Machine-learning estimates:

Within ML-HSE06, MnTiN2 in P6_3/m is found to have an estimated VBM–CBM gap of 1.15 eV.
Ba3AsN in P6_3/mmc was studied in ML-HSE06, where its estimated VBM–CBM gap equals 1.39 eV.
BaMgB2O5 in C2/c was studied in ML-HSE06, where its estimated VBM–CBM gap equals 6.38 eV.
CaNiGe in P4/nmm was studied in ML-HSE06, where its estimated VBM–CBM gap equals 0.00 eV.
(CsH4)2Cu(RhO3F)2·2H2O in C2/m was studied in ML-HSE06, where its estimated VBM–CBM gap equals 3.00 eV.
Ca2Ag2ZrS5 in C2/m was studied in ML-HSE06, where its estimated VBM–CBM gap equals 1.20 eV.
Ca3MgSn2 in Ibam was studied in ML-HSE06, where its estimated VBM–CBM gap equals 0.41 eV.
Li2Ca3Sc2F14 in P1 was studied in ML-HSE06, where its estimated VBM–CBM gap equals 9.03 eV.
Within ML-HSE06, Cs4(CN)I3 in Cm is found to have an estimated VBM–CBM gap of 5.15 eV.
Within ML-HSE06, BaMo2PO9 in I-4 is found to have an estimated VBM–CBM gap of 2.19 eV.
Within ML-HSE06, GeTe2 in P-3m1 is found to have an estimated VBM–CBM gap of 0.00 eV.
Si(SeO3)2 in Pa-3 was studied in ML-HSE06, where its estimated VBM–CBM gap equals 6.01 eV.
Within ML-HSE06, TlIn2O4 in Fd-3m is found to have an estimated VBM–CBM gap of 0.00 eV.
Tl5PaO5 in C2/m was studied in ML-HSE06, where its estimated VBM–CBM gap equals 1.80 eV.
Within ML-HSE06, La2AsHSe in P-1 is found to have an estimated VBM–CBM gap of 1.38 eV.
Within ML-HSE06, SnF2 (tin difluoride) in Cmce is found to have an estimated VBM–CBM gap of 4.21 eV.